1. YZn on top of SiGe(110): ML-DFT (r2SCAN) interface energy -0.7 J/m²
2. Ti2Pd3 on Si(001), with segregated Ag: ML-r2SCAN with HSE06 band edges (remark: this method failed a lab check) electron barrier 0.5 eV
3. 1L-Sb2Te3 on a Fe(110) electrode: ML-r2SCAN+rVV10 unrelaxed work of separation 2.3 J/m²
4. CoNb2O6 (C2/c, no. 15), native Nb interstitial (Nb_{i}): ML-r2SCAN with HSE06 band edges (remark: further charges may be stable) transition level above valence band (+1/0) 2.9 eV
5. hexagonal ZnO(10-10) on tetragonal HgCdTe2(001) [zincblende (100)]: ML-r2SCAN+rVV10 (remark: this method failed a lab check) work of separation 0.6 J/m²
6. SrRh3P3 (C2/m): ML-r2SCAN, quasi-harmonic to first order mean linear thermal expansion at 300 K by r2SCAN 11 10⁻⁶/K
7. Cr3Si on InGaP2(110): ML-DFT (r2SCAN) interface energy 1.9 J/m²
8. CaNZn (P4/nmm, no. 129), neutral vacant N site (Va_{N}), N-rich growth conditions: ML-DFT (r2SCAN) formation energy 1.5 eV